Task: estimate the ML-r2SCAN+rVV10 result for CeHgF6 (Fm-3m).
Answer: ΔH_f -3.1 eV per atom

Task: estimate the ML-r²SCAN result for the (12-32) face of ordered PtGa0.75Al0.25 (R3).
Answer: WF 4.8 eV

Q: What does ML-r²SCAN give for Er8Al7InFeCo7 (I4/m)?
A: The plasma energy is 1.9 eV.

Task: estimate the ML-r2SCAN+rVV10 with HSE06 band edges result for tetragonal SrTiO3(100) with a NbSi2(0001) overlayer (remark: this method failed a lab check).
Answer: Φ_Bn 0.3 eV

Q: What does ML-r2SCAN with hybrid band edges give for a-Zr0.9Be0.1O1.9 in contact with Si (remark: a learned potential made the glass; this method failed a lab check)?
A: The conduction band offset (Zr0.9Be0.1O1.9 minus Si) is 1.2 eV.

Q: What does ML-r²SCAN give for the (1 0 0) face of CsLi2(SH)3 (P2_1/m)?
A: The valence band maximum below the vacuum level is 4.8 eV.

Task: estimate the ML-r2SCAN with HSE06 band edges result for O_Se in ordered CuAlTe0.5Se1.5 (C2) (remark: further charges may be stable).
Answer: (0/-1) acceptor level above the valence band 1.7 eV

Q: What does ML-r²SCAN give for Hf6GeIn (Fm-3m)?
A: The estimated E_gap is 0.0 eV.